Estimates, from a fitted model

Columns: ML-estimated atomic volume [Å³]; ML-estimated coefficient of linear thermal expansion [10⁻⁶/K]; ML-estimated thermal conductivity [W/m·K]; ML-estimated Debye temperature [K]
CoMgSc: 18.2 14 14.2 341
La4O7Se3Si2: 17.1 9 2.91 341
Bi2SSb: 29 16 0.76 162
ScRh3O: 13.4 10 19.2 340
DyGe2Rh3: 16.4 10 20.0 379
Mg11N9Sb: 12.5 11 5.2 621
As2Ce6Fe: 27 13 1.26 184
FLiS4SnSr2: 22 17 1.13 286
Ca3Mg3Te2O12: 11.7 10 3.23 575
MoO8PRb2Sm: 17.0 16 1.14 285
Ba4K3N4O2Tc: 22 18 1.17 220
Ag3Ge3P6Si2: 19.0 10 2.35 324
C6FeK2NaP6 (P21/c): 22 25 2.28 261
SrH2MoO5: 12.5 16 1.81 333
PICl6: 30 33 0.91 139
AgO7P2Sc (P-1): 12.6 7.4 1.89 448
AlTlBH5C5O6: 12.0 22 1.76 273
GaH8C5N2F3: 9.7 26 1.67 293
AgAl4GaTe8: 30 9 1.30 205
Au6Cd3Ge2O16: 13.4 10 3.29 267
Fe2H6O18P6Sr3: 12.4 14 1.94 399
H2LaO9P2Tl: 12.4 12 1.51 345
NaPrSe4Sn: 29 16 0.84 178
Sb2Rh3SO: 16.7 11 4.43 269
HfLiTe2: 24 19 8.6 202
Na5Sm4C4O16F: 12.9 16 1.46 407
BrCuErO6Ru2: 13.9 8 2.79 312
AsS3Sb: 24 22 1.04 204
TmP: 22 10 9.8 345
Dy2S7Ti2: 19.8 14 0.94 327
AsCrOY: 16.4 14 3.47 301
BiP2O7 (P21/c): 13.6 11 2.24 364